These calculated values have been blurred a little, so none is exact.

The short answer is that the approximate HSE06+SOC electron barrier from the first layer into the second for the interface of Si1−xGex (x = 0.4375) with Si1−xSnx (x = 0.09375) on a (110) Si0.5Ge0.5 substrate is -0.13 eV.
Approximate HSE06+SOC puts the electron barrier from the first layer into the second for the interface of InxGa1−xAs (x = 0.4375) with AlAs1−xSbx (x = 0.5) on a (110) InP substrate at about 0.92 eV.
For the interface of β-(AlxGa1−x)2O3 (x = 0.125) with β-AlGaO3 on a (−201) β-Al0.25Ga1.75O3 substrate, the electron barrier from the first layer into the second at the approximate dielectric-dependent hybrid+SOC level of theory is 0.6 eV.
The electron barrier from the first layer into the second obtained with approximate HSE06+SOC for the interface of Si1−xGex (x = 0.625) with Si1−xGex (x = 0.21875) on a (001) Si0.75Ge0.25 substrate is -0.39 eV.
For the interface of InxAl1−xP (x = 0.0625) with InxGa1−xP (x = 0.25) on a (001) In0.25Ga0.75P substrate, the approximate HSE06+SOC electron barrier from the first layer into the second is 0.53 eV.
For the interface of InxAl1−xAs (x = 0.625) with AlAs1−xSbx (x = 0.5) on a (001) InP substrate, the approximate HSE06+SOC electron barrier from the first layer into the second is 0.49 eV.
